Approximate values from a learned model (not first-principles results).

V3Al12Mn9Sr4O44 (Cmcm) by ML-r²SCAN+U -> hole mass 12.6 m_e
Ni2O5W (C2/m) by ML-r²SCAN+U -> hole mass 4.2 m_e
HgRhF6 (P-1) by ML-r2SCAN -> hole mass 8.2 m_e
C5H4N2O5Ge (P21/c) by ML-r²SCAN+rVV10 -> hole mass 8.2 m_e
AgBC4N4 (silver tetracyanoborate) (P-43m) by ML-r2SCAN -> hole mass 7.8 m_e
C7H5BrClGeO2 (P1) by ML-r²SCAN+rVV10 -> hole mass 4.7 m_e
Pb3GaSr10CsO15 (P2_1/c) by ML-r2SCAN -> hole mass 1.94 m_e
Cu3In6BaP3Se9 (Pca2_1) by ML-r2SCAN -> hole mass 1.77 m_e
SrKGeCl5 (C2/c) by ML-r²SCAN+rVV10 -> hole mass 2.00 m_e
CoSe2O6F2 (P-3) by ML-r²SCAN+U+rVV10 -> hole mass 10.5 m_e
C18H20N2O2 (P-1) by ML-r²SCAN+rVV10 -> hole mass 7.2 m_e
Ca2EuI6 (C2/m) by ML-r²SCAN+rVV10 -> hole mass 33 m_e
Ba12Cu2Ga6O25 (C2/m) by ML-r²SCAN+U -> hole mass 9.9 m_e
P2O3 (P42/n) by ML-r²SCAN+rVV10 -> hole mass 1.90 m_e
OsZnLi2O6 (R3) by ML-r²SCAN+rVV10 -> hole mass 2.84 m_e
LiSr2CoN2 (P42/mnm) by ML-r2SCAN -> hole mass 8.0 m_e